# Machine-learning estimates for real and hypothetical materials (not calculations)

| Crystal | Symmetry | System | Functional | Ionization potential [eV] |
|---|---|---|---|---|
| As2SeS2 | P2_1/c, monoclinic | (100) face | ML-DFT (r2SCAN) | 5.74 |